Estimates, from a fitted model

For each compound: ML-estimated Young's modulus E [GPa]; ML-estimated heat conductivity [W m⁻¹ K⁻¹]
MoSnBaO$_5$, 128, 3.34
Ag3Pt (Pmmn), 120, 205
CsC, 15.2, 1.55
Ba$_{0.92}$Ni$_4$Sb$_{10.12}$Sn$_{1.88}$, 107, 11.1
Bi$_3$Tc$_2$Br$_3$O$_{10}$, 39.1, 1.12
cubic Tl$_5$Sc$_3$O$_{12}$ (Ia-3d, #230), 142, 3.59
Au$_{0.4}$Ni$_{0.6}$, 146, 54
Ti0.36W0.64C, 513, 31.4